Q: What does ML-DFT (r2SCAN) give for Ca24Zn8SnGe7Te35Se5 in P-1?
A: The predicted band gap is 1.17 eV.

Q: What does ML-DFT (r2SCAN) give for AlRh2Pr2 in Pcc2 (remark: 4f levels left out)?
A: The predicted band gap is 0.00 eV.

Task: estimate the ML-DFT (r2SCAN) result for Zn3Be4PdNi5 in I4mm.
Answer: predicted band gap 0.00 eV

Task: estimate the ML-DFT (r2SCAN) result for HgRe2TaSr2F18 in P-1.
Answer: predicted band gap 1.39 eV

Task: estimate the ML-r2SCAN+rVV10 result for LaLi4Na3Fr2I6Br6 in P-1.
Answer: predicted band gap 3.76 eV

Task: estimate the ML-DFT (r2SCAN) result for Ta2NbN3 in P63/mmc.
Answer: predicted band gap 0.00 eV

Task: estimate the ML-r2SCAN+rVV10 result for C8H18Cl2N6O4Mn in P-1.
Answer: predicted band gap 2.32 eV

Task: estimate the ML-r2SCAN+rVV10 result for Ce2LiCs3Se6 in C2/m.
Answer: predicted band gap 1.15 eV

Task: estimate the ML-DFT (r2SCAN) result for Mn3O4 in C2/c.
Answer: predicted band gap 0.81 eV

Q: What does ML-DFT-PBEsol give for Ca2Co2Ge in Immm?
A: The predicted band gap is 0.00 eV.

Q: What does ML-DFT (r2SCAN) give for FeLa2Sr6H17 in P2/m?
A: The predicted band gap is 0.00 eV.

Task: estimate the ML-DFT (r2SCAN) result for MgGdThP3O12 in Cm.
Answer: predicted band gap 4.40 eV